Estimated by a model fitted to DFT

baddeleyite-type hafnia, defect pair of substitutional S on the O site and an interstitial vanadium atom by ML-estimated DFT-HSE06 (remark: shallow levels aren't counted) → (1+/2+) level's depth below the conduction band minimum 2.58 eV
4H-silicon carbide (P6₃mc), B-Sr pair (B_Si–Sr_C) by ML-predicted DFT-HSE06 → binding energy E_b for neutral defects (positive if bound) 3.54 eV